Calculated results with some random noise added

approximate HSE06 gives substitutional nitrogen on the selenium sublattice beside aluminum replacing a zinc atom in zinc-blende ZnSe a complex binding energy, Al_Zn(+1) + N_Se(-1) → Al_Zn–N_Se(0) of 0.75 eV.
approximate HSE06 gives Ba on Hf's site next to S on O's site in monoclinic HfO2 (remark: Ba_Hf–S_O(+4) may not be converged; the host may rearrange around Ba_Hf(0)) a binding energy of the pair in charge state +4 of 4.38 eV.
approximate HSE06 gives Si on C's site next to interstitial C in diamond a binding energy (positive if they attract) (Si_C(0) + C_i(-2) → Si_C–C_i(-2)) of 3.19 eV.
approximate r2SCAN predicts that the C_O–V_O complex in the 0 charge state in SnO2 (rutile, unpaired electrons: 2) (remark: At the lowest form or the saddle a carrier is only weakly bound, and spreads over much of the supercell) has a rate-limiting migration barrier (along [0 0 1]) of 1.98 eV.
approximate r2SCAN gives the interstitial Cu atom with charge +1 in GeO2 (space group P42/mnm) (rutile) a diffusion barrier (along [0 0 1]) of 0.21 eV.
approximate HSE06 predicts that Ge on Si's site next to interstitial Cl in diamond cubic Si has a E(+1/0) − E_VBM of 0.94 eV.
approximate HSE06 predicts that H(i) [-1] in LaAlO3 (rhombohedral) has a kinetic barrier to long-range diffusion (within the (0 0 1) plane) of 1.11 eV.
approximate HSE06 gives Re at a W site beside Cl in place of one Se atom in 2H-WSe2 (space group P63/mmc) (remark: the donor level of Re_W is probably too deep) a binding energy, neutral complex from neutral partners of 0.64 eV.
approximate HSE06 predicts that a C vacancy in 4H-SiC (space group P63mc) has a transition level above valence band (+2/+1) of 1.77 eV.
approximate HSE06 predicts that the nearest-neighbour pair of Ta at a site normally held by Hf and Y occupying one Zr site in Hf0.5Zr0.5O2 in hafnia's polar orthorhombic form, with Hf and Zr in alternate (001) planes has a fixed-charge binding energy (q = +1) of -0.05 eV.
approximate HSE06 gives a nearest-neighbor pair of the silicon vacancy and substitutional fluorine on the oxygen sublattice in α-quartz SiO2 a binding energy (positive if they attract) (F_O(+1) + v_Si(-1) → F_O–v_Si(0)) of 4.56 eV.
approximate HSE06 gives Ag substituting for Zn paired with a missing S atom in cubic ZnS a binding energy of the neutral pair of 1.78 eV.
approximate r2SCAN predicts that Ru_Ti + V_Ti complex in TiN (space group Fm-3m) (rock-salt) (remark: The lowest form has the vacancy as far from the guest as the definition allows, so they may repel, and be kept together only by the definition) has a kinetic barrier to long-range diffusion (in all three dimensions) of 3.69 eV.
approximate HSE06 predicts that the Al_Mg-F_O pair in MgO (space group Fm-3m) has a complex binding energy, Al_Mg(+1) + F_O(+1) + 2 e⁻ → Al_Mg–F_O(0) of 0.29 eV.
approximate r2SCAN gives In_Ga + V_Ga complex in charge state -3 in Ga2O3 (β-phase) (remark: The r2SCAN search in the smaller supercell gave a path whose top lies 0.4 eV above this path's highest saddle in that same cell) a migration energy (along [0 1 0]) of 1.8 eV.
approximate HSE06 gives a vacancy of O next to a vacancy of O in crystalline InGaZnO4, with Ga and Zn ordered in rows (remark: v_O–v_O(+4) may not be converged) a binding energy at E_F = the valence band's top of -0.09 eV.
approximate HSE06 predicts that a nearest-neighbor pair of Cl substituting for S and Cl replacing a S atom in 2H-WS2 (space group P63/mmc) has a reaction energy gain for Cl_S(0) + Cl_S(0) → Cl_S–Cl_S(0) of 0.58 eV.
approximate HSE06 gives the nearest-neighbour configuration of a single Si vacancy and the P-on-Si substitution in zinc-blende SiGe (space group F-43m) (an ordered alloy) (remark: P_Si–v_Si(+1) can rearrange into a lower defect; P_Si–v_Si can rearrange into a lower defect; at or just beyond a band edge in HSE06) a thermodynamic charge transition level (+2/+1) from the valence band of -0.03 eV.
approximate HSE06 predicts that the Ge_Y substitutional defect paired with Ge occupying one Y site at nearest-neighbour distance in bixbyite Y2O3 (remark: some electrons of Ge_Y–Ge_Y(-4) may be the host's own; the host may rearrange around Ge_Y–Ge_Y(-4)) has a (-2/-4) level measured from the valence band maximum of 4.87 eV.
approximate r2SCAN predicts that Ni migration by the interstitial mechanism in InGaAs2 (space group P-4m2) (ordered zinc-blende, charge +1, unpaired electrons: 1) (remark: The search reached its limit of time before it had tried every likely hop, so a lower path is likelier than usual) has a hopping barrier for long-range diffusion (within the (0 0 1) plane) of 0.64 eV.
approximate HSE06 predicts that P on N's site next to interstitial N in hexagonal GaN has a reaction energy gain for P_N(0) + N_i(-1) → P_N–N_i(-1) of 0.19 eV.
approximate HSE06 predicts that the 1NN complex of a single Zn vacancy with the Mg_Zn substitutional defect in wurtzite ZnO has a binding energy (positive if they attract) (Mg_Zn(0) + v_Zn(0) → Mg_Zn–v_Zn(0)) of 0.17 eV.
approximate HSE06 gives Ta in interstitial configuration, q = +2 in rhombohedral YOF (unpaired electrons: 1) (remark: In r2SCAN the search met a form with two or more host atoms on other elements' sites, 2.2 eV under the path's top) a migration enthalpy (within the (0 0 1) plane) of 4.47 eV.
approximate HSE06 predicts that a complex of lanthanum replacing a zirconium atom and strontium on the zirconium site in monoclinic ZrO2 (space group P21/c) (remark: the host may rearrange around La_Zr–Sr_Zr(0); the host may rearrange around Sr_Zr(0)) has a neutral binding energy of 0.52 eV.